At the ML-r2SCAN level, Ba5V3B3O15F4 (Cm) shows an effective mass of holes of 12.8 mₑ.

According to ML-r2SCAN, Ba12Sr4Ta7SbO36 (P2_1) has an effective mass of holes of 12.0 mₑ.

At the ML-r²SCAN+rVV10 level, LaBiO2Br2 (P4mm) shows an effective mass of holes of 1.70 mₑ.

According to ML-r²SCAN+rVV10, Pb5Br2F8 (R3m) has an effective mass of holes of 3.3 mₑ.

According to ML-r²SCAN+rVV10, Na2YBiS4 (P-1) has an effective mass of holes of 0.78 mₑ.

At the ML-r2SCAN level, KBa2(N3)5 (Pnma) shows an effective mass of holes of 8.9 mₑ.

According to ML-r²SCAN+U, K13Fe17O32 (I-4) has an effective mass of holes of 8.9 mₑ.

At the ML-r²SCAN+U level, Sr2Mg2FeCu2TcO12 (Pc) shows an effective mass of holes of 3.6 mₑ.

According to ML-r2SCAN, KOH·H2O (P2_1/c) has an effective mass of holes of 14.8 mₑ.

According to ML-r²SCAN+rVV10, CaCl2O2 (P-3m1) has an effective mass of holes of 2.43 mₑ.

At the ML-r²SCAN+rVV10 level, C10H12CuN2O8Ca2 (P2_1/c) shows an effective mass of holes of 18.1 mₑ.

According to ML-r²SCAN+rVV10, Tl2BiInCl6 (R3) has an effective mass of holes of 0.89 mₑ.

At the ML-r²SCAN+rVV10 level, CsZnPH4Br4 (Pnma) shows an effective mass of holes of 4.1 mₑ.

At the ML-r²SCAN+rVV10 level, Lu2H14C6NCl (P-1) shows an effective mass of holes of 4.3 mₑ.

According to ML-r2SCAN, SrAg2SnSe2S2 (C2/c) has an effective mass of holes of 0.48 mₑ.

At the ML-r²SCAN+rVV10, averaged at 300 K level, BaGa2O4 (Cm) shows an average hole effective mass of 6.4 mₑ.

According to ML-r2SCAN, Sr2Ca2Al2CuSb2F22 (P-1) has an effective mass of holes of 25.9 mₑ.

At the ML-r2SCAN level, Cu2MnGeSe3S (P1) shows an effective mass of holes of 1.06 mₑ.

At the ML-r2SCAN level, NaSbSeS (R3m) shows an effective mass of holes of 0.80 mₑ.

According to ML-r²SCAN+U, TlBe2AgF8 (R3) has an effective mass of holes of 22.9 mₑ.

At the ML-r2SCAN level, Y3NiHfN5 (P6_3mc) shows an effective mass of holes of 1.25 mₑ.

At the ML-r2SCAN level, Na2MgSiO4 (Pmmm) shows an effective mass of holes of 4.4 mₑ.

According to ML-r²SCAN+rVV10, H25C13BrN4 (I4_1/amd) has an effective mass of holes of 8.9 mₑ.

According to ML-r²SCAN+rVV10, Rb3Cd2Br3F4 (Immm) has an effective mass of holes of 2.35 mₑ.

At the ML-r2SCAN level, Na2TiCr2Te2S4 (C2) shows an effective mass of holes of 0.77 mₑ.

At the ML-r2SCAN level, Ra2AmN3F17 (P1) shows an effective mass of holes of 37 mₑ.

According to ML-r2SCAN, Li3HfS3Br (R3m) has an effective mass of holes of 0.93 mₑ.

According to ML-r²SCAN+rVV10, KAgYCl5 (C2/c) has an effective mass of holes of 4.3 mₑ.

At the ML-HSE06 with spin-orbit coupling where it matters, averaged at 300 K, over all directions level, Er2TeO6 (P4_2/mnm) shows an average effective mass of holes with the HSE06 hybrid functional of 1.96 mₑ.

According to ML-r2SCAN, Sr2Zn7F18 (P-1) has an effective mass of holes of 9.5 mₑ.

According to ML-r²SCAN+rVV10, C8H34Ga2Mo6O16P4 (P-1) has an effective mass of holes of 19.8 mₑ.

At the ML-r²SCAN+rVV10 level, ordered RbI0.75Br0.25 (Cmmm) shows an effective mass of holes of 2.86 mₑ.